# Predictions of a model fitted to DFT for real and hypothetical materials (not simulated directly)

According to ML-r2SCAN, tetragonal Cu$_2$PbO$_4$ (No. 88) (remark: without LO-TO splitting) has a highest optical phonon frequency at Γ of 589 cm^-1.

At the ML-r2SCAN level, orthorhombic RhSe$_2$ (No. 62) (remark: without LO-TO splitting) shows a highest optical phonon frequency at Γ of 276 cm^-1.

According to ML-r2SCAN, Ca3ZnO4 (Cmcm) (remark: without LO-TO splitting) has a highest optical phonon frequency at Γ of 556 cm^-1.

At the ML-r2SCAN level, orthorhombic Bi$_2$K$_6$O (No. 38) (remark: without LO-TO splitting) shows a highest optical phonon frequency at Γ of 320 cm^-1.